Estimated by a model fitted to DFT

With ML-predicted r2SCAN+rVV10, we obtain for Pm-3m HoRh(110) on P63/mmc NiSb(0001) a work of separation of 3.13 J/m².
Calculations on tetragonal TiGa3(101) on an orthorhombic BaAg2(011) substrate with ML-predicted r2SCAN+rVV10 yield a work of separation of 1.62 J/m².
Calculations on cubic Nb(110) on a cubic GaAs(110) substrate with ML-predicted r2SCAN+rVV10 (remark: this method failed a lab check: work of separation) yield a work of separation of 2.49 J/m².
With ML-predicted r2SCAN+rVV10, we obtain for cubic Mo(110) on a cubic HoMg(100) substrate a work of separation of 3.06 J/m².
With ML-predicted r2SCAN+rVV10, we obtain for hexagonal Co(0001) on a rhombohedral CaSnF6(01-12) substrate (remark: this method failed a lab check: work of separation) a work of separation of 0.47 J/m².
Calculations on orthorhombic NiB(010) on a rhombohedral CuInO2(01-12) substrate with ML-predicted r2SCAN+rVV10 (remark: this method failed a lab check: work of separation) yield a work of separation of 1.43 J/m².
With ML-predicted r2SCAN+rVV10, we obtain for cubic PbSe(110) on an orthorhombic Zn2SnO4(100) [spinel (110)] substrate a work of separation of 1.19 J/m².
With ML-predicted r2SCAN+rVV10, we obtain for hexagonal HfB2(11-20) on a tetragonal Ta2Se(001) substrate a work of separation of 1.14 J/m².
Calculations on R-3m NaScO2(0001) on R3m MoS2(0001) with ML-predicted r2SCAN+rVV10 yield a work of separation of 0.43 J/m².
Calculations on cubic CoGa(110) on a hexagonal MoS2(0001) substrate with ML-predicted r2SCAN+rVV10 (remark: this method failed a lab check: work of separation) yield a work of separation of 0.73 J/m².
Calculations on orthorhombic Ti9Se2(010) on an orthorhombic AgCd2GaS4(100) substrate with ML-predicted r2SCAN+rVV10 (remark: this method failed a lab check: work of separation) yield a work of separation of 1.75 J/m².
With ML-predicted r2SCAN+rVV10, we obtain for cubic Ag2MoO4(111) on an orthorhombic PtF4(110) substrate a work of separation of 1.36 J/m².
With ML-predicted r2SCAN+rVV10, we obtain for orthorhombic YSi(111) on a cubic NbIr3(100) substrate a work of separation of 4.72 J/m².
Calculations on Ca(111) on a Ca-terminated CaSnO3(010) substrate with ML-predicted r2SCAN+rVV10 (remark: this method failed a lab check: a work of adhesion's change between two substrates) yield a work of separation of 1.29 J/m².
With ML-predicted r2SCAN+rVV10, we obtain for cubic YZn(111) on an orthorhombic GdAlO3(110) substrate (remark: this method failed a lab check: work of separation) a work of separation of 1.96 J/m².
With ML-predicted r2SCAN+rVV10, we obtain for TaN(10-10) (P-62m) on a hexagonal Ti5Si3(10-10) substrate a work of separation of 4.5 J/m².
With ML-predicted r2SCAN+rVV10, we obtain for monoclinic MoTe2(001) on a tetragonal MoO2(100) substrate a work of separation of 0.32 J/m².
Calculations on cubic RhSi(110) on a hexagonal Pt2Si3(10-10) substrate with ML-predicted r2SCAN+rVV10 yield a work of separation of 2.55 J/m².
With ML-predicted r2SCAN+rVV10, we obtain for Fm-3m TiC(100) on P4/mmm NbRu(110) a work of separation of 3.72 J/m².
With ML-predicted r2SCAN+rVV10, we obtain for cubic Li2O(111) on a rhombohedral ScCl3(0001) substrate a work of separation of 0.26 J/m².
With ML-predicted r2SCAN+rVV10, we obtain for cubic Pd3Sn(111) on a trigonal Ti6O(0001) substrate a work of separation of 4.54 J/m².
With ML-predicted r2SCAN+rVV10, we obtain for rhombohedral TlBiTe2(01-12) on a cubic ZnGa2O4(110) substrate a work of separation of 0.76 J/m².
With ML-predicted r2SCAN+rVV10, we obtain for rhombohedral RbTbSe2(0001) on a rhombohedral YOF(0001) substrate a work of separation of 0.15 J/m².
With ML-predicted r2SCAN+rVV10, we obtain for cubic SiC2N4(111) on a trigonal CaCd2Sb2(0001) substrate a work of separation of 0.79 J/m².